{"formula": "ZnS (110)/LaRh3 interface", "xc": "ML-r²SCAN with HSE06 band edges", "remark": "this method failed a lab check", "electron barrier [eV]": 1.11}
{"formula": "Na6Ti4CuSi2O16", "sg": "P21/c", "xc": "ML-r2SCAN meta-GGA", "remark": "without LO-TO splitting", "highest zone-center phonon [cm-1]": 1015}
{"formula": "film of L12 Ni3Si (100) on hexagonal ZnO (0001)A", "xc": "ML-r²SCAN+rVV10", "remark": "this method failed a lab check", "work of separation [J/m²]": 2.93}
{"formula": "Ti24Al8Ga9Rh34 intermetallic", "sg": "Imm2", "xc": "ML-r2SCAN meta-GGA", "formation energy [eV/atom]": -0.92}